Machine-learning estimates, not calculations

{"formula": "cubic Li2Te (111) with an orthorhombic TiGe2 (111) overlayer", "xc": "estimated r2SCAN+rVV10", "remark": "this method failed a lab check: work of separation", "W_sep [J/m^2]": 0.4}
{"formula": "P63/mmc Zr(10-11) on Pm-3m LaPd3(100)", "xc": "estimated r2SCAN+rVV10", "W_sep [J/m^2]": 4.4}
{"formula": "P-3m1 Sc2C(0001) on P4mm BaTiO3(100)", "xc": "estimated r2SCAN+rVV10", "remark": "this method failed a lab check: work of separation", "W_sep [J/m^2]": 2.9}
{"formula": "P4mm BaTiO3(100) on R-3m Sr2NBr(0001)", "xc": "estimated r2SCAN+rVV10", "W_sep [J/m^2]": 0.3}
{"formula": "tetragonal Sr2ZnN2 (001) with a cubic C (100) overlayer", "xc": "estimated r2SCAN+rVV10", "W_sep [J/m^2]": 1.4}
{"formula": "cubic Rb2Se (110) with a fcc Pd (100) overlayer", "xc": "estimated r2SCAN+rVV10", "remark": "this method failed a lab check: work of separation", "W_sep [J/m^2]": 1.2}
{"formula": "Fm-3m Pt(100) on F-43m InP(100)", "xc": "estimated r2SCAN+rVV10", "remark": "this method failed a lab check: work of separation", "W_sep [J/m^2]": 3.8}
{"formula": "cubic LiCl (100) with a tetragonal PtS (001) overlayer", "xc": "estimated r2SCAN+rVV10", "W_sep [J/m^2]": 0.3}